Compound & Theory & Specific interface energy γ$_{i}$ [J/m²] \\
\hline
F-terminated diamond(001) with a WSi$_{2}$ overlayer & ML-r2SCAN & -1.84 \\